monolayer BiOI on TaSe2
functional: ML-r2SCAN+rVV10
unrelaxed work of separation W_sep: 0.2 J/m²

Au(111)/monolayer HfS2 contact
functional: ML-r2SCAN+rVV10
unrelaxed work of separation W_sep: 0.5 J/m²

W(111)/monolayer ZrS3 contact
functional: ML-r2SCAN+rVV10
unrelaxed work of separation W_sep: 5.2 J/m²

Os(0001)/monolayer ZrSe2 contact
functional: ML-r2SCAN+rVV10
unrelaxed work of separation W_sep: 1.5 J/m²

As(01-12)/monolayer GeS contact
functional: ML-r2SCAN+rVV10
unrelaxed work of separation W_sep: 0.4 J/m²

Pd(111)/monolayer Bi2Se3 contact
functional: ML-r2SCAN+rVV10
unrelaxed work of separation W_sep: 1.6 J/m²

monolayer MoSe2 on Ti2CCl2
functional: ML-r2SCAN+rVV10
unrelaxed work of separation W_sep: 0.3 J/m²

TiC(100)/monolayer GaS contact
functional: ML-r2SCAN+rVV10
unrelaxed work of separation W_sep: 0.4 J/m²

Cu(110)/monolayer SnO contact
functional: ML-r2SCAN+rVV10
unrelaxed work of separation W_sep: 1.2 J/m²

Mo(110)/monolayer Bi2Te3 contact
functional: ML-r2SCAN+rVV10
unrelaxed work of separation W_sep: 3.1 J/m²

Ru(0001)/monolayer PtTe2 contact
functional: ML-r2SCAN+rVV10
unrelaxed work of separation W_sep: 1.9 J/m²

monolayer WSe2 on Ag(100)
functional: ML-r2SCAN+rVV10
unrelaxed work of separation W_sep: 0.7 J/m²